Estimates, from a fitted model

# ML-estimated forbidden gap [electron volts]; ML-estimated melting point [K]; ML-estimated bulk modulus B [gigapascals]; ML-estimated highest phonon frequency [cm⁻¹]
La4.95Sc0.05Cu6.33S7O4 = 2.13 1600 80 500
MnV4S8 = 0.54 1400 65 420
Ba0.2Pb0.8Se = 0.71 1300 47 95
SrTa1.02Nb2.98O11 = 3.39 1800 140 930
Tl3Cr7Co2Te14 = 0.22 1100 41 250
In1.93Li0.07S2.8 = 2.12 1300 60 370
Sr2Zr4Fe2O13 = 2.27 2100 160 780
K2NaBiTe3 = 1.03 880 15 170
La0.005Lu0.995PO4 = 8.69 2000 170 1100
Cr7Fe5S15 = 0.87 1600 80 380
Sr3Ge(FeSe4)2 = 0.91 1200 40 290
Ga2GeS3 = 2.31 1200 36 390
TaCu2GePSe7 = 1.28 1000 34 410
Mg0.62Zn0.38O = 5.33 2200 160 590
Ba0.6Sr0.4Li2SnSe4 = 2.06 1200 33 350
NaTaFe2Cl10 = 2.71 680 19 400
GaSb0.99Bi0.01 = 0.63 940 56 230
Sr2LuSbO6 = 4.09 2500 150 760
Bi2Mo0.1S0.9I2O11 = 3.51 880 45 1000
La0.66Bi1.34S3 = 1.09 1300 51 300
Ga5Si(PbS3)4 = 2.43 1100 37 540
Li0.3FeC2S2N1.7 = 3.09 730 24 1900
ZnPb3Se2Br4 = 2.13 830 27 200
Si0.8Ge0.2Sb = 0.93 850 38 410